the vanadium nitride (100) [Fm-3m]/tantalum borate (110) [I41/amd] interface was studied in ML-r2SCAN+rVV10 with HSE06 band edges (remark: this method failed a lab check), where its n-type SBH equals 0.85 eV. Within ML-r2SCAN+rVV10 with HSE06 band edges, the platinum(100) [Fm-3m]/Sb2TeSe2(0001) [R3m] interface (remark: this method failed a lab check) is found to have an n-type SBH of 0.03 eV. Within ML-r2SCAN+rVV10 with HSE06 band edges, P-6m2 NbN(10-10) on P2/c InNbO4(010) (remark: this method failed a lab check) is found to have an n-type SBH of 1.75 eV. Within ML-r2SCAN+rVV10 with HSE06 band edges, the nickel antimonide (0001) [P63/mmc]/barium orthotitanate (010) [P21/c] interface, coincidence cell 3 (remark: this method failed a lab check) is found to have an n-type SBH of 2.43 eV. Within ML-r2SCAN+rVV10 with HSE06 band edges, the cobalt disilicide (110) [Fm-3m]/In4Sn3O12(001) [P-1] interface, coincidence cell 2 (remark: this method failed a lab check) is found to have an n-type SBH of -0.41 eV. Pm-3m FeNi3(111) on P42/mnm SnO2(110) was studied in ML-r2SCAN+rVV10 with HSE06 band edges (remark: this method failed a lab check), where its n-type SBH equals -0.09 eV. the ruthenium aluminide (110) [Pm-3m]/cesium lead bromide (100) [Pm-3m] interface was studied in ML-r2SCAN+rVV10 with HSE06 band edges (remark: this method failed a lab check), where its n-type SBH equals 0.61 eV. Within ML-r2SCAN+rVV10 with HSE06 band edges, Pm-3m NiAl(110) on P2/c InNbO4(010) (remark: this method failed a lab check) is found to have an n-type SBH of 0.92 eV. Fm-3m LaTe(100) on F-43m ZnS(100), fit 2 was studied in ML-r2SCAN+rVV10 with HSE06 band edges (remark: this method failed a lab check), where its n-type SBH equals 0.79 eV. the Ti2AlN(0001) [P63/mmc]/OsAl2(110) [I4/mmm] interface was studied in ML-r2SCAN+rVV10 with HSE06 band edges (remark: this method failed a lab check), where its n-type SBH equals 0.71 eV. the molybdenum monocarbide (10-10) [P-6m2]/barium bismuthate (111) [C2/m] interface was studied in ML-r2SCAN+rVV10 with HSE06 band edges (remark: this method failed a lab check), where its n-type SBH equals -0.16 eV. the nickel(111) [Fm-3m]/lead zirconate (100) [Pbam] interface was studied in ML-r2SCAN+rVV10 with HSE06 band edges (remark: this method failed a lab check), where its n-type SBH equals 2.10 eV.